* C2H6CdN8O4 (C2/c): ML-r2SCAN+rVV10 and r2SCAN dimensionless Fröhlich hole–phonon coupling constant 8.3